These calculated values have been blurred a little, so none is exact

| Crystal | Symmetry | System | Theory | Remark | Result |
|---|---|---|---|---|---|
| monoclinic ZrO2 | - | Ge occupying one Zr site and one Ga atom in place of a host Zr atom on neighbouring sites | approximate HSE06 | - | thermodynamic charge transition level (-1/-3) from the valence band 3.53 eV |
| monoclinic HfO2 | - | F on O's site next to interstitial N | approximate HSE06 | F_O–N_i(-2) can rearrange into a lower defect; F_O–N_i can rearrange into a lower defect; at or just beyond a band edge in HSE06 | transition level above valence band (-2/-4) 5.72 eV |
| HfZrO4 | Pc | Ga_Hf-Sr_Hf complex, an ordered alloy | approximate HSE06 | the host may rearrange around Ga_Hf–Sr_Hf(0); the host may rearrange around Ga_Hf–Sr_Hf(-1) | position of the 0/-1 level above the VBM 1.27 eV |
| silicon | - | nearest-neighbour pair of the As-on-Si substitution and one B atom in place of a host Si atom | approximate HSE06 | - | binding energy (Fermi level at the valence band's top) -0.15 eV |
| 3C-SiC | - | N on C's site next to a vacancy of Si | approximate HSE06 | v_Si can rearrange into a lower defect | binding energy (positive if they attract) (N_C(+1) + v_Si(-1) → N_C–v_Si(0)) 1.42 eV |
| cubic BN | - | S_N-Si_B complex | approximate HSE06 | - | binding energy in the neutral charge state 0.37 eV |
| BAs | F-43m | interstitial Ga atoms, q = +1, zinc-blende | approximate r2SCAN | r2SCAN's barrier changed by -0.38 eV from the smaller supercell to the larger, so it may not be converged in the cell's size; In r2SCAN a form with the displaced host atom further from the guest, or the host further rearranged, lies up to 0.8 eV below the lowest compact form; The lowest form's or the saddle's largest moves, in the smaller cell and then in HSE06, add up to over 0.8 Å, so HSE06's value is less sure | migration barrier (in all three dimensions) 1.14 eV |
| α-Al2O3 | - | complex of the Zr_Al substitutional defect and the N-on-O substitution at nearest-neighbour separation | approximate HSE06 | - | ε(+2/+1) − E_V 0.69 eV |
| α-quartz SiO2 | - | B_Si-Ge_Si complex | approximate HSE06 | - | pair binding energy (B_Si(0) + Ge_Si(0) → B_Si–Ge_Si(0)) 0.22 eV |
| 2H-WS2 | P63/mmc | vacancy of W next to a vacancy of W | approximate HSE06 | - | binding energy for all-neutral constituents 2.07 eV |
| diamond | - | Be substituting for C | approximate HSE06 | - | +1/0 charge-state transition energy above the VBM 0.03 eV |
| rhombohedral LaAlO3 | - | N at a site normally held by O immediately neighbouring a vacancy left by a missing La atom | approximate HSE06 | - | location of ε(-3/-4) above the valence band edge 2.84 eV |
| cuprite Cu2O | - | complex of a Mg_Cu substitution and substitutional Zn on the Cu sublattice | approximate HSE06 | the host may rearrange around Mg_Cu–Zn_Cu(0); the host may rearrange around Mg_Cu–Zn_Cu(-1); at or just beyond a band edge in HSE06 | E(0/-1) − E_VBM 2.03 eV |
| cubic CaF2 | - | nearest-neighbor pair of La in place of one Ca atom and La replacing a Ca atom | approximate HSE06 | - | E_B (neutral) 1.23 eV |
| zinc-blende ZnS | - | Al at a Zn site next to a vacant Zn site | approximate HSE06 | the host may rearrange around Al_Zn–v_Zn(+1) | transition level below conduction band (+1/-1) 2.63 eV |
| quartz-type GeO2 | - | one Al atom in place of a host Ge atom adjacent to one F atom in place of a host O atom | approximate HSE06 | - | binding energy (positive if they attract) (Al_Ge(0) + F_O(+1) → Al_Ge–F_O(+1)) 0.85 eV |
| InGaZnO4 | P2/m | Hf on In's site next to interstitial F, an ordered alloy | approximate HSE06 | Hf_In–F_i(+2) can rearrange into a lower defect; Hf_In–F_i can rearrange into a lower defect; F_i can rearrange into a lower defect | binding energy (positive if they attract) (Fermi level at the valence band's top) 0.04 eV |
| monoclinic Ga2O3 | - | substitutional Al on the Ga sublattice next to Be substituting for Ga | approximate HSE06 | - | binding energy (positive if they attract) (between neutral defects) 0 eV |
| wurtzite AlN | P63mc | Ge_Al-Y_Al complex | approximate HSE06 | - | binding energy of the complex formed via Ge_Al(+1) + Y_Al(0) → Ge_Al–Y_Al(+1) -0.13 eV |
| rock-salt MgO | - | Ga on Mg's site next to N on O's site | approximate HSE06 | - | +2/+1 level relative to the VBM -0.06 eV |
| SnO | P4/nmm | diffusing Si interstitials in charge state +2, tetragonal | approximate HSE06 | r2SCAN's barrier changed by +0.76 eV from the smaller supercell to the larger, so it may not be converged in the cell's size; The r2SCAN search in 216 sites also met a path whose top is at only about 1.3 eV | migration barrier (within the (0 0 1) plane) 1.92 eV |
| cubic Sc2O3 | Ia-3 | nitrogen on the oxygen site beside a magnesium atom occupying a scandium site | approximate HSE06 | Mg_Sc–N_O(+4) can rearrange into a lower defect; the host may rearrange around Mg_Sc–N_O(+4) | complex binding energy for total charge +4 1.2 eV |